Learned estimates of DFT results for materials that may not exist (not calculations).

ML-r2SCAN run on ordered Na₀.₅Li₁.₅O(0 0 1) surface [#129] finished: ionization potential = 2.84 eV
ML-r2SCAN run on Ca₄Ga₇AlO₁₆(1 0 0) surface [#6] finished: ionization potential = 5.64 eV
ML-r2SCAN run on Y₂O₃(1 0 1̄) surface [#12] finished: ionization potential = 5.91 eV
ML-r2SCAN+rVV10 run on Pr₃NbO₄Br₆(0 1 0) surface [#9] (remark: 4f levels left out) finished: ionization potential = 7.41 eV
ML-r2SCAN+U run on CuBe₄GaO₆(101̄0) surface [#194] finished: ionization potential = 4.90 eV
ML-r2SCAN+U run on VSnSbO₆(1 1 0) surface [#102] finished: ionization potential = 5.72 eV
ML-r2SCAN+rVV10 run on TlLi2BO3 [Pnma], (010) surface finished: ionization potential = 5.36 eV
ML-r2SCAN run on Li₂PdP₂O₇(1 2 3) surface [#74] finished: ionization potential = 6.08 eV
ML-r2SCAN run on Sr₂Mg₂Sb₂Te(0001) surface [#166] finished: ionization potential = 4.27 eV
ML-r2SCAN+U run on NiCrO4 [Imma], (100) surface finished: ionization potential = 7.60 eV
ML-r2SCAN run on LuSeF(011̄2) surface [#166] finished: ionization potential = 5.97 eV
ML-r2SCAN run on RbLuO₂(101̄1) surface [#166] finished: ionization potential = 2.97 eV
ML-r2SCAN run on Li₉In₂N₅(1̄ 1 2) surface [#2] finished: ionization potential = 3.24 eV
ML-r2SCAN run on Ac₂HfPb₆S₂₀(1 0 0) surface [#62] finished: ionization potential = 5.08 eV
ML-r2SCAN run on Pd₂SeBr₂(0 0 1) surface [#119] finished: ionization potential = 6.13 eV
ML-r2SCAN+rVV10 run on PdSSeCl [P21/c], (001) surface finished: ionization potential = 6.27 eV
ML-r2SCAN run on MgAlAsSe [R3m], (02-21) surface finished: ionization potential = 5.49 eV
ML-r2SCAN run on CaCu2O2 [Pnma], (210) surface finished: ionization potential = 4.10 eV
ML-r2SCAN run on Ga₂ZrO₅(1 0 2̄) surface [#14] finished: ionization potential = 7.22 eV
ML-r2SCAN+U run on SrMnP₂O₆(0 1 0) surface [#14] finished: ionization potential = 5.97 eV
ML-r2SCAN run on BaFeIrO6 [P312], (0001) surface finished: ionization potential = 3.25 eV
ML-r2SCAN run on Al₇Zn₄SbTeSe₁₂(0 0 1) surface [#25] finished: ionization potential = 5.44 eV
ML-r2SCAN+rVV10 run on Mg3Te2S [P-3m1], (0001) surface finished: ionization potential = 5.25 eV
ML-r2SCAN+rVV10 run on LaCuI₄(0 0 1) surface [#125] finished: ionization potential = 5.98 eV
ML-r2SCAN run on TlFe₅(OH)₆F₁₂(2̄ 1 1) surface [#2] finished: ionization potential = 7.43 eV
ML-r2SCAN run on Nb₂Zn₄Co₃Bi₃O₁₈(0001) surface [#165] finished: ionization potential = 4.78 eV
ML-r2SCAN+rVV10 run on ErInS3 [Pnma], (121) surface (remark: 4f levels left out) finished: ionization potential = 6.26 eV
ML-r2SCAN run on Mg₁₅OsSi₁₆O₄₈(0 1 0) surface [#8] finished: ionization potential = 3.88 eV
ML-r2SCAN+rVV10 run on Ca3Sn2O5S2 [I4/mmm], (112) surface finished: ionization potential = 4.83 eV
ML-r2SCAN run on Pt₂VO₆(1 1 1) surface [#10] finished: ionization potential = 6.28 eV
ML-r2SCAN run on MgBeC(1 0 0) surface [#115] finished: ionization potential = 3.25 eV
ML-r2SCAN+rVV10 run on PbGe₃Se₄(1 0 1̄) surface [#6] finished: ionization potential = 4.92 eV